* Na<sub>8</sub>P<sub>4</sub>Ti (space group Fd-3m): ML-HSE06 hybrid DFT below-gap reflectance 0.15
* BaGe7P10 (space group P1): ML-r2SCAN meta-GGA below-gap reflectance 0.30
* C<sub>11</sub>H<sub>8</sub>BrN<sub>3</sub>O<sub>3</sub> (space group P2<sub>1</sub>): ML-HSE06 hybrid DFT below-gap reflectance 0.07
* bismuth phosphate (space group P2<sub>1</sub>/c): ML-HSE06 hybrid DFT below-gap reflectance 0.11
* AlH<sub>2</sub>O<sub>3</sub>P (space group Pna2<sub>1</sub>): ML-HSE06 hybrid DFT below-gap reflectance 0.047
* Cs3PaF8 (space group C2/c): ML-HSE06 hybrid DFT below-gap reflectance 0.040
* CrF<sub>6</sub>Nb (space group R-3): ML-HSE06 hybrid DFT below-gap reflectance 0.052
* CrLaMoO<sub>6</sub> (space group P-31c): ML-r2SCAN+U and HSE06 below-gap reflectance 0.14
* Ba<sub>2</sub>C<sub>6</sub>N<sub>6</sub>O<sub>6</sub>Sr (space group R-3): ML-r2SCAN meta-GGA below-gap reflectance 0.08
* LiScS2 (space group R-3m): ML-HSE06 hybrid DFT below-gap reflectance 0.17
* Li2Mn3(BO3)3 (space group P-1): ML-HSE06 hybrid DFT below-gap reflectance 0.09
* BiGaS<sub>5</sub>Sr<sub>2</sub> (space group Cmc2<sub>1</sub>): ML-r2SCAN meta-GGA below-gap reflectance 0.18
* AuO<sub>6</sub>RuTe (space group Cc): ML-r2SCAN and HSE06 below-gap reflectance 0.20
* C<sub>11</sub>H<sub>12</sub>CoN<sub>2</sub>O<sub>4</sub> (space group P-1): ML-HSE06 hybrid DFT below-gap reflectance 0.063
* IrMnO<sub>10</sub>P<sub>2</sub>Se<sub>2</sub> (space group P3): ML-HSE06 hybrid DFT below-gap reflectance 0.11
* calcium iodide (space group P-62m): ML-r2SCAN and r2SCAN+rVV10 below-gap reflectance 0.10